- Pb₄TiSn₂TeO₁₃ [P2₁, No. 4]: ML-DFT-r2SCAN effective mass of electrons 0.51 m₀
- Ba₂Au₁₇(101̄7) [R3̄m, No. 166]: ML-DFT-r2SCAN electron work function 4.17 eV
- ScPt₄(121) [I4/m, No. 87]: an ML model of the study of adsorption in HSE06+D4 (starting from r²SCAN's structures) ΔE_ads of H (HSE06-D4) -0.83 eV
- crystalline Zn3Ru on amorphous HfO2: ML-DFT-r2SCAN (remark: a learned potential made the glass; this method failed a lab check) effective metal work function 4.12 eV
- La₂CrAu₃As₄ [P4̄m2, No. 115]: ML-DFT-r2SCAN ħω_p 3.43 eV
- barium monoselenide [Immm, No. 71], temperature: 300: ML-DFT-r2SCAN mean κ_lat at room temperature with no phonon–isotope scattering (r2SCAN phonon BTE) 6.1 W/m·K
- Sr₃Ti₂O₆(O₂) [C2/m, No. 12], (010) face: ML-r²SCAN+U+rVV10 ionization energy 5.07 eV
- BrRbLiH₃ [P2₁/m, No. 11]: ML-DFT-r2SCAN effective mass of holes 2.48 m₀
- Pm-3m YB6(111) on I41/amd NbBO4(100): ML-r²SCAN+rVV10 (remark: this method failed a lab check) ideal work of separation (W_sep) 1.28 J m-2
- melt-quenched amorphous Si–Ta–Mg–Ti–O–N (18.8 at.% Si, 8.3 at.% Ta, 7.5 at.% Mg, 3 at.% Ti, 43 at.% O and 19.3 at.% N): an ML model of a learned potential mass per unit volume 4.18 g/cm3
- K3NaPb2O6 [C2/m]: ML-DFT-HSE06 estimated E_gap 2.66 eV
- melt-quenched amorphous GaAsSe (atomic ratio Ga:As:Se = 18:23:59): ML-r²SCAN+D3 (remark: a learned potential made the glass) formation energy E_f -0.26 eV atom⁻¹